formula, symmetry, case, method, result
Pa3SbO8, "R-3m, #166", -, ML-r2SCAN+rVV10, lowest plasma frequency 0.47 eV
Sr16SnV7O32 (strontium tin vanadium oxide), "P-1, #2", -, ML-r2SCAN+U, vibrational free energy (50 K) 55.4 meV/atom
SrPt4As6 (strontium platinum arsenide), "C2/c, #15", -, ML-r²SCAN, electron density of states mass 0.40 m_e
HfMg2ZrN4 (hafnium magnesium zirconium nitride), "P4/mmm, #123", (101) facet, ML-r²SCAN, predicted gap at face 0.81 eV